# ML estimates for possibly hypothetical materials

Calculations on BiBa3O7 [P-1, no. 2] (at T = 300 K) with ML-r²SCAN yield an isotopically pure lattice thermal conductivity of 1.31 W/mK. With ML-r²SCAN, we obtain for YGa7O12 [P21/c] an isotope-pure κph at T = 300 K, averaged over directions (BTE, r2SCAN) of 5.2 W/mK. With ML-r²SCAN, we obtain for SnGe2Si [I-42d] an isotope-pure κph at T = 300 K, averaged over directions (BTE, r2SCAN) of 34 W/mK. Calculations on USrI3Br2Cl [P-1, no. 2] with ML-r2SCAN+rVV10 yield an isotope-pure κph at T = 300 K, averaged over directions (BTE, r2SCAN) of 0.45 W/mK. With ML-r2SCAN+U, we obtain for Mn4Be3Ge3O12Se [P-43n, no. 218] (at T = 300 K) an isotopically pure lattice thermal conductivity of 10.8 W/mK. Calculations on ordered Zr0.5Ti0.5Se2 [P21212, no. 18] (at T = 300 K) with ML-r²SCAN yield an isotopically pure lattice thermal conductivity of 2.66 W/mK. With ML-r2SCAN+rVV10, we obtain for Cd3STe2 [P3m1, no. 156] (temperature: 300) an isotope-pure κph at T = 300 K, averaged over directions (BTE, r2SCAN) of 3.3 W/mK. With ML-r²SCAN, we obtain for dysprosium orthoarsenate (DyAsO4) [I41/amd, no. 141] (at T = 300 K) an isotopically pure lattice thermal conductivity of 11.6 W/mK. With ML-r²SCAN, we obtain for Sc2ZrO5 [Pnma] (at 300 K) an isotopically pure lattice thermal conductivity of 2.62 W/mK. Calculations on BeAu2(SO4)4 [C2/m] (at 300 K) with ML-r²SCAN yield an isotopically pure lattice thermal conductivity of 2.58 W/mK. Calculations on Mo3HSF23 [I4mm, no. 107] (at T = 300 K) with ML-r²SCAN yield an isotopically pure lattice thermal conductivity of 0.54 W/mK. Calculations on ZnMg3CaO5 [P21, no. 4] (temperature: 300) with ML-r²SCAN yield an isotope-pure κph at T = 300 K, averaged over directions (BTE, r2SCAN) of 10.5 W/mK. With ML-r²SCAN, we obtain for La3WO9Al [P63, no. 173] (at T = 300 K) an isotopically pure lattice thermal conductivity of 2.00 W/mK. Calculations on AlGaPbSe4 [I-4, no. 82] with ML-r2SCAN+rVV10 yield an isotope-pure κph at T = 300 K, averaged over directions (BTE, r2SCAN) of 0.85 W/mK. With ML-r²SCAN, we obtain for C9H11BO4 [I-4, no. 82] (at T = 300 K) an isotopically pure lattice thermal conductivity of 1.63 W/mK. With ML-r²SCAN, we obtain for AlGaAg2Se4 [I-4, no. 82] an isotope-pure κph at T = 300 K, averaged over directions (BTE, r2SCAN) of 0.69 W/mK. Calculations on BeBaAs4O8 [Cmmm, no. 65] with ML-r²SCAN yield an isotope-pure κph at T = 300 K, averaged over directions (BTE, r2SCAN) of 2.45 W/mK. With ML-r²SCAN, we obtain for Mg4TeSe3 [Pmn21] an isotope-pure κph at T = 300 K, averaged over directions (BTE, r2SCAN) of 10.8 W/mK. With ML-r²SCAN, we obtain for BaNaSb2Pd2S8 [P1, no. 1] (at T = 300 K) an isotopically pure lattice thermal conductivity of 0.74 W/mK. With ML-r²SCAN, we obtain for Fe2Ba3F12 [Pnnm, no. 58] (at T = 300 K) an isotopically pure lattice thermal conductivity of 0.94 W/mK. Calculations on NiNaAsO4 [R-3, no. 148] (at T = 300 K) with ML-r2SCAN+U yield an isotopically pure lattice thermal conductivity of 2.51 W/mK. Calculations on SnMg6O8 [Fm-3m, no. 225] (at T = 300 K) with ML-r²SCAN yield an isotopically pure lattice thermal conductivity of 10.7 W/mK. Calculations on AlTiCa13Si3N15 [Cc, no. 9] with ML-r2SCAN+rVV10 yield an isotope-pure κph at T = 300 K, averaged over directions (BTE, r2SCAN) of 2.51 W/mK. With ML-r²SCAN, we obtain for CuCd2BTe4 [I-4] (temperature: 300) an isotope-pure κph at T = 300 K, averaged over directions (BTE, r2SCAN) of 3.7 W/mK.